Surrogate-model predictions

monoclinic HfO2 in P21/c, Lu in place of one Hf atom next to a Mg atom occupying a Hf site
functional: ML-HSE06
binding energy of the complex formed via Lu_Hf(-1) + Mg_Hf(0) → Lu_Hf–Mg_Hf(-1): 0.4 eV

zinc-blende SiC, nearest-neighbor pair of a Cr atom at an interstitial site and Pd in place of one C atom
functional: ML-HSE06
complex binding energy for total charge 0: 2.32 eV